Properties predicted by machine learning for known or invented materials:

[ML-r2SCAN] monoclinic CaLa4Zn2Ir [C2/m, No. 12]: C44 = 16.0 GPa
[ML-r2SCAN] monoclinic HfMn5NiSbPd3 [Cm, No. 8]: ρ0 × λ = 31.0 ×10⁻¹⁶ Ω m²
[ML-r2SCAN shifted to the HSE06 gap] tetragonal Rb3MnH5 [I4/mcm, No. 140]: index of refraction at 589 nm = 1.73
[ML-r2SCAN] MgRh2HgGa2 [P-3m1]: −Re(ε)/Im(ε) at a wavelength of 633 nm = 0.26
[ML-r2SCAN shifted to the HSE06 gap] tetragonal Ag2ZnGeS4 [I-4, No. 82]: index of refraction at 589 nm = 2.68
[ML-r2SCAN] tetragonal ErAl8Zn7Ag6Rh4 [I4/mmm, No. 139]: imaginary part of the dielectric constant at a wavelength of 633 nm = 16.4
[ML-HSE06] triclinic InV(LiF4)F2 [P1, No. 1]: predicted smallest direct band-gap energy Eg,dir = 2.40 eV
[ML-r2SCAN] orthorhombic La4TeO3 [Cmmm, No. 65]: cohesive energy = 6.10 eV per atom
[ML-r2SCAN+rVV10] SrCaSn(100) [Pnma] with a scandium tantalate (110) [P2/c] overlayer, coincidence cell 3: interfacial dipole = 0.83 eV
[ML-HSE06] CaIn2O4 [Fd-3m], Y on Ca's site (remark: further charges may be stable): E_CBM - E(0/+1) = 0.00 eV
[ML-r2SCAN] tetragonal NbMg2In [P4/mmm, No. 123]: C33 = 140 GPa
[ML-r2SCAN and HSE06] orthorhombic Cd(BiF6)F [Imma, No. 74]: frequency of the highest polar LO mode = 636 cm^-1